Estimates, from a fitted model

Columns: ML-estimated static dielectric constant; ML-estimated bandgap [eV]; ML-estimated formation enthalpy [eV/atom]; ML-estimated linear thermal expansion coefficient [10⁻⁶/K]
YAl2O4 (yttrium aluminum oxide) 11, 6.3, -3.6, 7.5
Na1.5K0.5WO4 (sodium potassium tungsten oxide) (Fd-3m) 5.9, 5.1, -2.3, 23
PbSn0.2Ti0.8O3 (lead tin titanium oxide) (P4mm) 220, 3.7, -2.3, 7.0
Pb1.9Hg0.1YbNbCe0.018O6.036 55, 3.1, -2.5, 8
Cs3Zn12Sb4AsO26 9, 3.4, -1.8, 10
Cd0.91Zn0.09As2 (cadmium zinc arsenide) 17, 1.0, -0.09, 7.0
Ba5Ta3VO15 26, 3.5, -3.3, 11
K2SmBr5 (potassium samarium bromide) 7.7, 4.5, -2.1, 34
BiTa0.05Sb0.95O4 22, 3.2, -1.6, 8.0
Ba0.72Sr0.28O (barium strontium oxide) (Fm-3m) 41, 4.3, -2.9, 16
Ca3Zn3Te2Se12 15, 1.6, -0.9, 16
TiTaGaO6 (titanium tantalum gallium oxide) 36, 3.5, -2.9, 6.4
KNbICl7 7.8, 2.1, -1.3, 34
Sr4NdB3O10 11, 5.8, -3.2, 10
Al0.97B0.03N 9, 6.0, -1.6, 4.3
Ca3Be2Sb4H10O20 10, 4.4, -1.9, 14
CeAl4C4 (cerium aluminum carbide) 28, 1.1, -0.40, 7.7
CdSbBrO2 18, 3.0, -1.3, 16
Ba4PrB3O10 12, 5.2, -3.2, 12
Ho2EuCoO6 (holmium europium cobalt oxide) (P21/c) 18, 2.1, -3.2, 8
Fe7Ge4O15 11, 2.3, -1.7, 8
LiIn(GeO3)2 9, 4.5, -2.0, 7.9
SrBiMgNbO6 46, 3.0, -2.6, 9
CaLi2SO4 (Fm-3m) 9, 6.0, -2.4, 19
Pr0.8Nd1.2O3 (praseodymium neodymium oxide) (Ia-3) 18, 4.5, -3.7, 9
ErFe2PO6 12, 2.7, -2.6, 8
PrScZnCr3O10 19, 1.5, -2.7, 8
SrLi2Sb2O7 (Cmcm) 14, 4.0, -2.2, 13
Fe2O7V2 (P-1) 23, 0.9, -2.1, 8
CeTl3In3Se8 (cerium thallium indium selenide) 23, 1.6, -0.8, 13
AlIn2Sb3 (aluminum indium antimonide) 15, 0.80, -0.19, 5.7
Ca4NdY3S10 (calcium neodymium yttrium sulfide) 15, 2.9, -2.4, 11